Machine-learning estimates, not calculations

Formula, Space group, Case, Method, Remark, Result
tetragonal SrTiO3, I4/mcm, nearest-neighbor pair of tin substituting for strontium and nickel on the titanium site, surrogate HSE06, -, "complex binding energy, Ni_Ti(-2) + Sn_Sr(0) → Ni_Ti–Sn_Sr(-2) 0.12 eV"
monoclinic HfO2, -, extra N atom between lattice sites with interstitial Cr as its nearest neighbour, estimated HSE06, -, pair binding energy at total charge -4 -0.11 eV
4H-SiC, -, single Mg atom replacing Si in the first coordination shell of Si at a site normally held by C, ML-HSE06, shallow levels aren't counted, thermodynamic +3/+2 level above the valence band 0.17 eV
tungstenite (WS2), P63/mmc, single Re atom replacing W with Al on the W sublattice as its nearest neighbour, ML-estimated HSE06, -, binding energy for Al_W(-1) + Re_W(+1) → Al_W–Re_W(0) 0.45 eV
diamond, -, Bi_C-Sn_C complex, surrogate HSE06, -, pair binding energy (Bi_C(0) + Sn_C(0) → Bi_C–Sn_C(0)) -1.32 eV
beta-Si3N4, P63/m, complex of B on the Si sublattice and substitutional Li on the Si site at nearest-neighbour separation, ML-predicted HSE06, -, binding energy (positive if they attract) (between neutral defects) 1.09 eV
zinc-blende InP, -, O_P substitution paired with a V_P vacancy, surrogate HSE06, shallow levels aren't counted, location of ε(+2/0) above the valence band edge 0.74 eV
Ga2O3, -, "vacancy-mediated La_Ga (V_Ga partner) in charge state -3, β-phase", estimated HSE06, -, activation energy for migration 2.25 eV
TaN, -, "Pt_N–V_N complex, WC-type", estimated r2SCAN, -, migration enthalpy 4.99 eV
silicon, -, Hf substituting for Si and an interstitial C atom on neighbouring sites, estimated HSE06, shallow levels aren't counted, 0/-1 charge-state transition energy above the VBM 1.02 eV
cuprite Cu2O, -, 1NN complex of a single Cl atom replacing O with one Cl atom in place of a host O atom, ML-HSE06, -, binding energy for Cl_O(-1) + Cl_O(-1) → Cl_O–Cl_O(-2) -0.42 eV
"Hf0.5Zr0.5O2 in hafnia's polar orthorhombic form, with Hf and Zr in alternate (001) planes", -, first-neighbour pair formed by the Li_Hf substitutional defect and a vacancy left by a missing Zr atom, estimated HSE06, -, reaction energy gain for Li_Hf(-3) + v_Zr(0) → Li_Hf–v_Zr(-3) 1.05 eV
cassiterite (SnO2), -, 1NN complex of substitutional Be on the Sn site with Sr substituting for Sn, estimated HSE06, -, "complex binding energy, Be_Sn(-2) + Sr_Sn(-2) → Be_Sn–Sr_Sn(-4) -1.06 eV"
InGaZnO4, P2/m, "Nb_Zn substitutional defect and In at an interstitial site side by side, an ordered alloy", ML-HSE06, shallow levels aren't counted, location of ε(+4/+3) above the valence band edge 1.99 eV
2H-MoS2, -, nearest-neighbor pair of tin at a molybdenum site and lanthanum substituting for molybdenum, ML-estimated HSE06, -, energy gain upon La_Mo(-1) + Sn_Mo(0) → La_Mo–Sn_Mo(-1) 0.64 eV
anatase TiO2, -, Al on Ti's site next to Mo on Ti's site, surrogate HSE06, -, binding energy of the pair in charge state +3 0.02 eV
Y2O3, Ia-3, "Cl(i) in charge state -1, bixbyite", ML-r2SCAN, -, diffusion barrier 1.62 eV
ZB GaAs, -, complex of tungsten substituting for gallium and interstitial sodium, ML-HSE06, -, complex binding energy with E_F at the conduction band's bottom 0.56 eV
corundum (Al2O3), -, single Te atom replacing O as a nearest neighbour of substitutional Ca on the Al site, surrogate HSE06, shallow levels aren't counted, thermodynamic +2/+1 level above the valence band 1.48 eV
zinc-blende GaP, -, one Ga atom in place of a host P atom in the first coordination shell of a vacancy left by a missing Ga atom, ML-estimated HSE06, -, energy gain upon Ga_P(0) + v_Ga(-1) → Ga_P–v_Ga(-1) 2.43 eV
monoclinic ZrO2, -, complex of S occupying one O site and the Mg-on-Zr substitution at nearest-neighbour separation, ML-predicted HSE06, -, binding energy (positive if they attract) (Mg_Zr(-2) + S_O(+4) → Mg_Zr–S_O(+2)) 3.43 eV
ZnSe, -, "C_Se bound to a nearest-neighbour Se vacancy in the 0 charge state, zinc-blende", ML-predicted r2SCAN, -, migration enthalpy 1.94 eV
HfSiO4, I41/amd, Be on Si's site next to Na on Hf's site, estimated HSE06, -, binding energy evaluated at mid-gap -2.09 eV
zinc-blende AlAs, F-43m, 1NN complex of substitutional Ti on the Al site with N at a site normally held by As, ML-predicted HSE06, -, E_B (neutral) 0.41 eV